Task: estimate the ML-r2SCAN+rVV10 result for a P$\bar{3}$m1 HfS$_{2}$(0001)/Fd$\bar{3}$m Si(100) stack.
Answer: shortest interatomic distance across the interface 2.25 Å

Q: What does ML-r2SCAN+rVV10 give for a P6$_{3}$/mmc NiSb(10$\bar{1}$1)/R3m InSe(0001) stack?
A: The shortest interatomic distance across the interface is 2.31 Å.

Q: What does ML-r2SCAN+rVV10 give for a Fm$\bar{3}$m HfN(100)/Pcca BiGaO$_{3}$(010) stack, lattice match 3?
A: The shortest interatomic distance across the interface is 2.04 Å.

Task: estimate the ML-r2SCAN+rVV10 result for a P$\bar{3}$1m Li$_{2}$ZrF$_{6}$(10$\bar{1}$1)/I$\bar{4}$3d Bi$_{4}$Ge$_{3}$O$_{12}$(110) stack.
Answer: shortest interatomic distance across the interface 1.91 Å

Task: estimate the ML-r2SCAN+rVV10 result for a Fm$\bar{3}$m HfO$_{2}$(110)/P4/mmm K$_{2}$PdCl$_{4}$(100) stack.
Answer: shortest interatomic distance across the interface 2.56 Å

Task: estimate the ML-r2SCAN+rVV10 result for an I4/mmm NbPd$_{3}$(001)/Pnma SnS(100) stack.
Answer: shortest interatomic distance across the interface 2.42 Å

Task: estimate the ML-r2SCAN+rVV10 result for a Cmcm SnSe(010)/I$\bar{4}$2d AgAlTe$_{2}$(110) stack.
Answer: shortest interatomic distance across the interface 2.60 Å

Task: estimate the ML-r2SCAN+rVV10 result for a Fm$\bar{3}$m Rh(111)/I4$_{1}$/amd BaCu$_{2}$O$_{2}$(112) stack.
Answer: shortest interatomic distance across the interface 2.13 Å

Q: What does ML-r2SCAN+rVV10 give for a Fm$\bar{3}$m ScAs(100)/I$\bar{4}$2d ZnSnP$_{2}$(101) stack?
A: The shortest interatomic distance across the interface is 2.46 Å.

Task: estimate the ML-r2SCAN+rVV10 result for a P4/nmm Ta$_{2}$Se(001)/P$\bar{3}$m1 CaMg$_{2}$As$_{2}$(0001) stack.
Answer: shortest interatomic distance across the interface 2.83 Å

Task: estimate the ML-r2SCAN+rVV10 result for an I4$_{1}$/amd Sn(110)/C2/m HgCdO$_{2}$(11$\bar{1}$) stack, lattice match 2.
Answer: shortest interatomic distance across the interface 2.07 Å

Task: estimate the ML-r2SCAN+rVV10 result for P42/nmc HfO2(101) on P3112 V6C5(0001).
Answer: shortest interatomic distance across the interface 1.81 Å

Q: What does ML-r2SCAN+rVV10 give for Fm-3m ZrN(100) on Ia-3 Gd2O3(110)?
A: The shortest interatomic distance across the interface is 2.11 Å.

Task: estimate the ML-r2SCAN+rVV10 result for a P6$_{3}$/mmc Tm(0001)/R$\bar{3}$m TlSbTe$_{2}$(0001) stack.
Answer: shortest interatomic distance across the interface 2.94 Å

Task: estimate the ML-r2SCAN+rVV10 result for an I4/mcm RbN$_{3}$(112)/P4$_{2}$/mnm TiO$_{2}$(101) stack.
Answer: shortest interatomic distance across the interface 2.14 Å

Task: estimate the ML-r2SCAN+rVV10 result for a Pm$\bar{3}$m YZn(100)/Pm$\bar{3}$n W(100) stack.
Answer: shortest interatomic distance across the interface 2.62 Å

Task: estimate the ML-r2SCAN+rVV10 result for Fdd2 TiP2S6(100) on P42/mbc SeO2(100).
Answer: shortest interatomic distance across the interface 2.13 Å

Task: estimate the ML-r2SCAN+rVV10 result for a P6$_{3}$/mmc Pm(0001)/R3m NiS(11$\bar{2}$0) stack.
Answer: shortest interatomic distance across the interface 2.60 Å

Task: estimate the ML-r2SCAN+rVV10 result for an I4/mcm Pt$_{3}$Ge(101)/Pmc2$_{1}$ AlGaN$_{2}$(100) [wurtzite (11-20)] stack.
Answer: shortest interatomic distance across the interface 1.95 Å

Q: What does ML-r2SCAN+rVV10 give for a P6$_{3}$/m Nb$_{3}$S$_{4}$(10$\bar{1}$0)/R$\bar{3}$m BaSiF$_{6}$(10$\bar{1}$0) stack?
A: The shortest interatomic distance across the interface is 2.29 Å.

Task: estimate the ML-r2SCAN+rVV10 result for Pmc21 AlGaN2(010) [wurtzite (10-10)] on Pm-3m TiTc(100), fit 4.
Answer: shortest interatomic distance across the interface 2.02 Å

Q: What does ML-r2SCAN+rVV10 give for a Fm$\bar{3}$m RbCl(100)/Fm$\bar{3}$m ZrO$_{2}$(110) stack?
A: The shortest interatomic distance across the interface is 2.72 Å.

Task: estimate the ML-r2SCAN+rVV10 result for a Fm$\bar{3}$m CsF(100)/Fd$\bar{3}$m Si(111) stack, lattice match 3.
Answer: shortest interatomic distance across the interface 1.69 Å

Q: What does ML-r2SCAN+rVV10 give for an I4$_{1}$/amd Sn(100)/Pm$\bar{3}$m Pd$_{3}$Sn(111) stack?
A: The shortest interatomic distance across the interface is 2.66 Å.

Q: What does ML-r2SCAN+rVV10 give for Fm-3m Rb2S(111) on Immm CsS(101)?
A: The shortest interatomic distance across the interface is 3.20 Å.

Task: estimate the ML-r2SCAN+rVV10 result for a Pnnm Pd$_{2}$B(101)/Pm$\bar{3}$m MgAg(110) stack, lattice match 3.
Answer: shortest interatomic distance across the interface 2.37 Å

Q: What does ML-r2SCAN+rVV10 give for an I4$_{1}$/a CaMoO$_{4}$(101)/Fdd2 PtF$_{4}$(010) stack, lattice match 2?
A: The shortest interatomic distance across the interface is 2.10 Å.

Q: What does ML-r2SCAN+rVV10 give for a Pnma BeAl$_{2}$O$_{4}$(010)/P6$_{3}$mc BeO(11$\bar{2}$0) stack, lattice match 2?
A: The shortest interatomic distance across the interface is 1.56 Å.

Q: What does ML-r2SCAN+rVV10 give for a Pnma MoGe$_{2}$(001)/Pna2$_{1}$ ZnGeN$_{2}$(100) stack?
A: The shortest interatomic distance across the interface is 1.94 Å.

Q: What does ML-r2SCAN+rVV10 give for a R3m NiS(10$\bar{1}$1)/Pnma BaCO$_{3}$(100) stack?
A: The shortest interatomic distance across the interface is 1.98 Å.

Q: What does ML-r2SCAN+rVV10 give for a C2/m Ni$_{3}$Sn$_{4}$(001)/C2 Ni$_{5}$Ge$_{3}$(110) stack?
A: The shortest interatomic distance across the interface is 2.34 Å.

Q: What does ML-r2SCAN+rVV10 give for a F$\bar{4}$3m AlP(110)/R$\bar{3}$ NaBiO$_{3}$(0001) stack?
A: The shortest interatomic distance across the interface is 1.66 Å.